This document contains no calculations or measurements, only machine-learned estimates of what each named method would give. Some random noise has been added.

Modelling the Os(0001)/B-ended ScB2(0001) (aluminium diboride structure) stack with a sheet density of 1.0e15 Cl atoms per cm² between the layers (remark: not checked against measurements) with estimated r2SCAN, one finds that the relaxed work of adhesion is 0.6 J/m2.
Estimated r2SCAN predicts the relaxed work of separation (cost per unit area of detaching the film, with the impurity on the more favourable face) for the Au(111)-on-Ta2Si(112) (CuAl2 structure) interface carrying an amount of O equivalent to 0.50 ML (remark: not checked against measurements) to be 0.8 J/m².
In the case of the Bi(0001)/monoclinic tungsten trioxide-type WO3(-101) boundary decorated with 9.7 Zr atoms per square nanometre (remark: this method failed a lab check: a work of adhesion's change between two substrates), the work of adhesion (energy per area to part the interface into relaxed surfaces, leaving the impurity where the energy is lower) from estimated r2SCAN+rVV10 is about 1.26 J/m².
Property: impurity-modified work of separation; system: Bi(0001) on NiGe(011) (MnP structure) with H at 11.2 atoms per nm² where the two meet (remark: not checked against measurements); estimated r2SCAN value: 0.2 J/m2.
